{"formula": "Cs2Np3SiNi2NO11", "sg": "P2_13", "case": "at 300 kelvin", "xc": "ML-r2SCAN", "median lifetime of heat-carrying phonons [ps]": 13.5}
{"formula": "Y2ScCr3", "sg": "P4/mmm", "xc": "ML-r2SCAN", "modulus of hydrostatic compression [GPa]": 58}